Machine-learning estimates (not simulated directly)

crystal; symmetry; method; band-gap shift per unit pressure [meV/GPa]
C14H24In2F4O4S4; P-1, #2; ML-r²SCAN+rVV10; -30
AcHfNbO6; P-31c, #163; ML-r2SCAN meta-GGA; 7
SnSi3Te4; Pmn21; ML-r²SCAN+rVV10; -181
Rb4CdP2; R-3m; ML-r²SCAN+rVV10; 109